Properties predicted by machine learning for known or invented materials.

[ML-r²SCAN] Ca7V8CdSb8O48 (space group P-421m): hole effective mass m_p* = 10.1 m_e
[ML-r²SCAN+rVV10] BiGeTe3 (space group R-3), (21-34) surface: valence band maximum below the vacuum level = 5.03 eV
[ML-HSE] RbThTlI6 (space group P2/c): optical dielectric constant = 3.88
[ML-r²SCAN+rVV10] Y3S2 (space group R-3m): unscreened plasma frequency = 2.52 eV
[ML-r²SCAN] KBaScMoO6 (space group Pna21) (remark: without LO-TO splitting): maximum zone-center phonon frequency (no LO-TO splitting) = 862 cm^-1
[an ML model of a learned potential] amorphous SiLaOxNy (Si:La = 55:45, O:N = 67:33): ρ = 4.67 g/cc
[ML-r²SCAN+rVV10] Li3IrGa4Zn4Mg4(331) surface (space group Fm-3m): surface formation energy = 1.09 J/m^2
[an ML model of a dielectric-dependent hybrid + spin-orbit coupling] Ba0.5Pb0.5Hf0.25Sn0.75O3/Ba0.5Pb0.5Sn0.5Ti0.5O3 on K0.5Ag0.5NbO3(001) (remark: this method failed a lab check): E_c(Ba0.5Pb0.5Sn0.5Ti0.5O3) - E_c(Ba0.5Pb0.5Hf0.25Sn0.75O3) = 0.05 eV
[ML-r²SCAN with hybrid band edges] Al0.7La0.3O0.91N0.39 deposited on GaN (remark: a learned potential made the glass; this method failed a lab check): electron injection barrier = 1.67 eV
[ML-r²SCAN+rVV10] TlSrTeSb (space group R3m): average electron effective mass = 0.34 m_e
[ML-HSE06 + spin-orbit coupling] In0.1875Ga0.8125N/In0.1875Al0.6875Ga0.125N on AlN(0001) (remark: this method failed a lab check): E_v(In0.1875Ga0.8125N) - E_v(In0.1875Al0.6875Ga0.125N) = 0.53 eV
[ML-r²SCAN with HSE06's shift] amorphous SiLaBAlOxNy (Si:La:B:Al = 65:25:7:3, O:N = 59:41) (remark: a learned potential made the glass; this method failed a lab check): predicted Tauc bandgap E_g = 4.74 eV
[ML-r²SCAN with HSE06's shift] amorphous Ge0.1Te0.18Se0.72 (remark: a learned potential made the glass; this method failed a lab check): predicted Tauc bandgap E_g = 1.17 eV
[ML-r²SCAN] Lu4Np4C3NO4 (space group Pmmn): incompressibility = 145 GPa
[ML-r²SCAN+rVV10] CaBeTe2(10-14) surface (space group R-3m): valence band maximum below the vacuum level = 4.93 eV
[ML-r²SCAN] CaPb5 (space group P-3m1): predicted bandgap energy = 0.00 eV